Machine-learning estimates, not calculations

With ML-estimated r²SCAN+rVV10, we obtain for orthorhombic LaScO3 (001) on top of cubic Rb2Se (110) a work of separation of 0.71 J/m². With ML-estimated r²SCAN+rVV10, we obtain for trigonal Pr2O2S (0001) on top of cubic HfO2 (110) a work of separation of 1.87 J/m². Calculations on Fm-3m PbS(111) on F-43m GaAs(111)A with ML-estimated r²SCAN+rVV10 yield a work of separation of 0.54 J/m². Calculations on cubic Mo (100) on top of rhombohedral GeSb2Te4 (0001) with ML-estimated r²SCAN+rVV10 (remark: this method failed a lab check: work of separation) yield a work of separation of 2.48 J/m². Calculations on hexagonal MoTe2 (0001) on top of 4H SiC (0001)B with ML-estimated r²SCAN+rVV10 yield a work of separation of 0.63 J/m². Calculations on cubic ThSe (100) on top of rhombohedral MnTiO3 (01-12) with ML-estimated r²SCAN+rVV10 (remark: this method failed a lab check: work of separation) yield a work of separation of 1.46 J/m². Calculations on cubic Nb (100) on top of tetragonal Nb5Se4 (100) with ML-estimated r²SCAN+rVV10 yield a work of separation of 2.66 J/m². Calculations on Cmcm FeAl6(111) on P4/mbm Hf3Ge2(110) with ML-estimated r²SCAN+rVV10 yield a work of separation of 3.1 J/m². With ML-estimated r²SCAN+rVV10, we obtain for P4/mmm NbRu(101) on P42/mnm MgH2(101) (remark: this method failed a lab check: work of separation) a work of separation of 2.51 J/m². Calculations on tetragonal V3S (110) on top of rhombohedral TeO3 (10-11) with ML-estimated r²SCAN+rVV10 (remark: this method failed a lab check: work of separation) yield a work of separation of 5.63 J/m². Calculations on Cmcm La3TaO7(001) on I4/mmm Bi2O2Se(101) with ML-estimated r²SCAN+rVV10 yield a work of separation of 0.98 J/m². With ML-estimated r²SCAN+rVV10, we obtain for orthorhombic ZrGe (001) on top of orthorhombic Ba2ZnSb2 (110) (remark: this method failed a lab check: work of separation) a work of separation of 0.97 J/m². Calculations on Pm-3m FeNi3(110) on Fm-3m Co(110) with ML-estimated r²SCAN+rVV10 yield a work of separation of 6.44 J/m². Calculations on trigonal Ni2In3 (0001) on top of cubic Mg2Ge (111) with ML-estimated r²SCAN+rVV10 (remark: this method failed a lab check: work of separation) yield a work of separation of 1.92 J/m². With ML-estimated r²SCAN+rVV10, we obtain for tetragonal V3B2 (100) on top of orthorhombic CuSbS2 (001) (remark: this method failed a lab check: work of separation) a work of separation of 3.3 J/m². Calculations on R-3m Y2C(10-14) on P4/mbm Mo3B2(110) with ML-estimated r²SCAN+rVV10 yield a work of separation of 3.25 J/m². Calculations on tetragonal Sn (101) on top of trigonal AgScSe2 (10-10) with ML-estimated r²SCAN+rVV10 (remark: this method failed a lab check: work of separation) yield a work of separation of 0.77 J/m². With ML-estimated r²SCAN+rVV10, we obtain for hexagonal AlN (10-10) on top of orthorhombic Cu2MgSiSe4 (010) a work of separation of 0.99 J/m². With ML-estimated r²SCAN+rVV10, we obtain for trigonal Ti6O (0001) on top of rhombohedral Ba3Nb2O8 (0001) (remark: this method failed a lab check: work of separation) a work of separation of 1.25 J/m². Calculations on orthorhombic Pt3Ge2 (100) on top of monoclinic NdNbO4 (22-1) with ML-estimated r²SCAN+rVV10 (remark: this method failed a lab check: work of separation) yield a work of separation of 1.24 J/m². With ML-estimated r²SCAN+rVV10, we obtain for cubic LaSb (100) on top of hexagonal Dy (10-11) a work of separation of 1.53 J/m². Calculations on cubic Y2C3 (110) on top of cubic Ir (111) with ML-estimated r²SCAN+rVV10 yield a work of separation of 3.46 J/m². With ML-estimated r²SCAN+rVV10, we obtain for Fm-3m Pt(111) on Pm-3m YbHg(111) a work of separation of 3.4 J/m². With ML-estimated r²SCAN+rVV10, we obtain for monoclinic Pd5B2 (100) on top of orthorhombic Ca2Al2O5 (010) (remark: this method failed a lab check: work of separation) a work of separation of 1.36 J/m². Calculations on P6/mmm VB2(10-12) on Pm-3m VRh3(100) with ML-estimated r²SCAN+rVV10 yield a work of separation of 5.17 J/m². With ML-estimated r²SCAN+rVV10, we obtain for cubic PdAs2 (100) on top of cubic Al (110) a work of separation of 1.7 J/m². Calculations on trigonal ZrS2 (0001) on top of rhombohedral Ga2O3 (0001) with ML-estimated r²SCAN+rVV10 yield a work of separation of 0.36 J/m². With ML-estimated r²SCAN+rVV10, we obtain for tetragonal Ta2Si (112) on top of cubic Ir (111) a work of separation of 5.18 J/m². Calculations on orthorhombic ScGe (010) on top of orthorhombic Bi2Al4O9 (010) with ML-estimated r²SCAN+rVV10 (remark: this method failed a lab check: work of separation) yield a work of separation of 1.65 J/m². Calculations on F-43m ScPdSb(100) on Fm-3m CaS(100) with ML-estimated r²SCAN+rVV10 yield a work of separation of 0.73 J/m². Calculations on Fm-3m Rh(111) on Pm-3m PdCu3(111) with ML-estimated r²SCAN+rVV10 yield a work of separation of 4.29 J/m². With ML-estimated r²SCAN+rVV10, we obtain for cubic TiRe (110) on top of orthorhombic Fe3Al2Si4 (010) a work of separation of 4.21 J/m².